The following values are all machine-learning estimates of the named functional's results, rather than calculations or measurements. Some random noise has been added.

Using ML-hybrid DFT (HSE06), we find that the E_bind (neutral defects, positive means attraction) for substitutional vanadium on the zirconium site neighboring a zirconium vacancy in zircon (ZrSiO4) is about 4.5 eV.
When a molybdenum substitutional on boron complexed with an oxygen substitutional on arsenic in zinc-blende BAs is treated with ML-hybrid DFT (HSE06), the association energy (neutral defects, isolated defects minus complex) is 2.49 eV.
When a vacancy of O next to Sr on Ti's site in anatase TiO2 (I41/amd) is treated with ML-hybrid DFT (HSE06), the pair binding energy for neutral pair from neutral constituents (positive means attraction) is about 4.76 eV.
For the complex formed by a nitrogen-on-oxygen substitution and a silicon-on-oxygen substitution in monoclinic zirconia (P2₁/c), we find the ML-hybrid DFT (HSE06) binding energy (positive = bound) for neutral defects to be 1.34 eV.
Note that the ML-hybrid DFT (HSE06) Eb (positive if bound) for neutral pair from neutral constituents for the cobalt-bromine pair (Co_i–Br_O) in quartz-type GeO2 is about -0.08 eV.
The short answer is that the ML-hybrid DFT (HSE06) binding energy (positive if they attract) (between neutral defects) for the complex formed by a Mo interstitial defect and W-site C (Moᵢ–C_W) in 2H-S₂W is 5.59 eV.
Note on the nearest-neighbour configuration of a single Ga atom replacing W and a single Cd atom replacing W in single-layer WS₂ (remark: all defects neutral): binding energy with ML-hybrid DFT (HSE06) is 1.43 eV.
When a vacancy–F defect pair (VTe–FTe) in zinc telluride is treated with ML-hybrid DFT (HSE06), the binding energy (positive if they attract) (between neutral defects) is 0.4 eV.
In the case of an extra Fe atom on the monolayer in the first coordination shell of a single P atom replacing Se in single-layer WSe₂, the neutral-pair binding energy from ML-hybrid DFT (HSE06) is 1.6 eV.
Estimated pairwise binding energy for a complex of Sb at a site normally held by S and the S vacancy at nearest-neighbour separation in single-layer WS₂ (remark: all defects neutral) (ML-hybrid DFT (HSE06)): about 0.9 eV.
Within the ML-hybrid DFT (HSE06) approximation, the E<sub>b</sub> for neutral pair from neutral constituents (> 0 is attractive) for Te on O's site next to interstitial F in wurtzite BeO (P63mc) takes the value about 2.08 eV.
Note on a defect pair of a Pd atom occupying a Zn lattice site and the Nb interstitial (Pd$_\text{Zn}$–Nb$_\text{i}$) in ZnSe: association energy (neutral pair from neutral constituents, energy cost of separating the pair) with ML-hybrid DFT (HSE06) is 2.7 eV.
